Properties predicted by machine learning for real and hypothetical materials.

According to ML-r²SCAN, ErAgW2O8 in C2/m, monoclinic has a F_vib(1000 K) of -245 meV atom⁻¹.

At the ML-r²SCAN+rVV10 level, BeCo2CuS4 in R3m, rhombohedral shows a Poisson ratio of 0.306.

At the ML-r²SCAN level, V4Ru5Si in P3m1, trigonal shows a 550 nm reflectance of 61.1 %.

According to ML-r²SCAN, LaCaTb2 in P4/mmm has a 450 nm reflectance of 58.1 %.

According to ML-r²SCAN+rVV10 with HSE06 band edges, Te-site Sb (SbTe) in Cu2ZrTe3 in C2/m, monoclinic (remark: further charges may be stable) has an E_CBM - E(0/-) of 0.34 eV.

According to ML-r²SCAN+U, GaCrF5 in C2/c has a Weiss temperature of 2 K.

According to ML-r²SCAN, LuPtP in Pnma, orthorhombic has a volume-specific absorption cross-section σ_abs/V of a small sphere in H₂O (400–700 nm) of 10.5 μm²/μm³.

According to ML-HSE06, Gd3Y5Sc2H10O10 in P-4m2, tetragonal has an energy advantage of parallel spin alignment over the best alternative arrangement of -3 meV per magnetic atom.

At the ML-r²SCAN level, Sr3Mg2Pd3In in Amm2, orthorhombic (remark: probably metallic, and in good metals electrons carry most of the heat) shows a minimum lattice contribution to the thermal conductivity of 0.486 W/m-K.

At the ML-r²SCAN with spin–orbit coupling level, Sb7CS16 in C2, monoclinic shows a coefficient α of the linear-in-k spin splitting in the conduction band of 0.1921 eV Å.

According to ML-r²SCAN, Nb4Mn3Si in P4/mmm has a Drude plasma energy (maximum over directions) of 3.55 eV.

According to ML-r²SCAN, Ca3Ge6O9N4 in P3, trigonal has a rate of change of the band gap with pressure of 47 meV/GPa.

At the ML-r²SCAN level, Sr2BiIrO6 in R-3 shows an atomization energy per atom of 4.91 eV atom⁻¹.

According to ML-r²SCAN+U, barium iron tantalate (Ba2FeTaO6) in P2_1/c, monoclinic (T/K = 300) has a lattice thermal conductivity at a grain size of 100 nm of 3.18 W/m-K.

According to ML-r²SCAN, V2Ni7 in C2/m, monoclinic has a CIE L* of 86.3.

According to ML-r²SCAN, RhV2S4 in C2/m, monoclinic has a maximum integrated spin magnetization within an atomic sphere of 1.58 Bohr magnetons.